a TiRe/β-Ga2O3(-201) Schottky contact was studied in ML-r2SCAN with HSE06 band edges (remark: this method failed a lab check), where its electron injection barrier equals -0.27 eV.
Within ML-r2SCAN+rVV10, 1L-Bi2Te3 in contact with RuO2(110) is found to have an unrelaxed work of separation W_sep of 0.57 J m⁻².
Cu3Zr3LaSb2P3 (space group Cmcm) was studied in ML-DFT (r2SCAN), where its G-modulus equals 61 GPa.
the BiScO3/YScO3 heterojunction on a (001) SrTiO3 substrate was studied in an ML model of a dielectric-dependent hybrid + spin-orbit coupling (remark: this method failed a lab check), where its CBM of YScO3 relative to BiScO3 equals 2.33 eV.
Within ML-DFT (r2SCAN), bromine in silver at 400 K is found to have a ΔG_seg (bulk → GB) of -0.60 eV.
a tetragonal YSi2(001) contact to orthorhombic AgCu2PS4(110) was studied in ML-r2SCAN+rVV10 with HSE06 band edges (remark: this method failed a lab check), where its electron injection barrier equals 1.52 eV.
Within ML-r2SCAN+U, SrVB2O6 (space group P-1) is found to have a G-modulus of 51 GPa.
Within ML-r2SCAN+U and HSE06, Co6ZnSr7F34 (space group C2/m) is found to have an electronic contribution to the dielectric constant of 2.32.